Surrogate-model predictions

[surrogate r2SCAN+rVV10] MnPt (110)/AlGaAs₂ (100) [zincblende (110)] (remark: this method failed a lab check: work of separation): W_sep = 2.21 J m-2
[surrogate r2SCAN+rVV10] I4/mcm Ta2Si(112) on Fm-3m Au(111): W_sep = 3.27 J m-2
[surrogate r2SCAN+rVV10] V₂AlC (0001)/Cs₂SnCl₆ (110) (remark: this method failed a lab check: work of separation): W_sep = 1.55 J m-2
[surrogate r2SCAN+rVV10] CoPt (101)/MgBe₂N₂ (0001) (remark: this method failed a lab check: work of separation): W_sep = 1.25 J m-2
[surrogate r2SCAN+rVV10] Pt (110)/bcc W (100): W_sep = 6.28 J m-2
[surrogate r2SCAN+rVV10] W₅Si₃ (100)/KI (100) (remark: this method failed a lab check: work of separation): W_sep = 0.64 J m-2
[surrogate r2SCAN+rVV10] P63/mmc Co(0001) on R-3 CaPdF6(10-11) (remark: this method failed a lab check: work of separation): W_sep = 2.47 J m-2
[surrogate r2SCAN+rVV10] ZnFe₂O₄ (111)/RuP₂ (001): W_sep = 1.56 J m-2